Surrogate-model predictions

Sn(100) on a Cu₂O(111) substrate; ML-predicted r2SCAN+rVV10 (remark: this method failed a lab check: a work of adhesion's change between two substrates); work of separation 1.26 J m⁻²
Au(110) with a ThNi₂(0001) overlayer; ML-predicted r2SCAN+rVV10; work of separation 3.32 J m⁻²